Estimated by a model fitted to DFT

hexagonal NiSb(10$\bar{1}$1)/rhombohedral KPrO$_2$(0001) interface by estimated r²SCAN+rVV10 (remark: this method failed a lab check: work of separation) → ideal work of separation (W$_{sep}$) 0.56 J m⁻²
Be(0001) on Ta2Si(101) (CuAl2 structure) by estimated r²SCAN+rVV10 (remark: this method has passed no lab check, and failed one on pairs that react) → separation work 3.59 J m⁻²
F-43m InP(100) on Fm-3m SnF3(100) by estimated r²SCAN+rVV10 → ideal work of separation (W$_{sep}$) 0.74 J m⁻²
tetragonal MnIr(110)/cubic PbTiO$_3$(110) interface by estimated r²SCAN+rVV10 (remark: this method failed a lab check: work of separation) → ideal work of separation (W$_{sep}$) 1.96 J m⁻²
Pnma Nb2C(100) on Pm-3m ZrRh3(100) by estimated r²SCAN+rVV10 → ideal work of separation (W$_{sep}$) 4.38 J m⁻²
hexagonal WB$_2$(0001)/rhombohedral CuInO$_2$(01$\bar{1}$2) interface by estimated r²SCAN+rVV10 (remark: this method failed a lab check: work of separation) → ideal work of separation (W$_{sep}$) 2.66 J m⁻²
tetragonal Mo$_5$Si$_3$(110)/tetragonal TaP(001) interface by estimated r²SCAN+rVV10 → ideal work of separation (W$_{sep}$) 5.03 J m⁻²
I41/a BaMoO4(001) on P63/mmc CuAlO2(10-10) by estimated r²SCAN+rVV10 → ideal work of separation (W$_{sep}$) 0.63 J m⁻²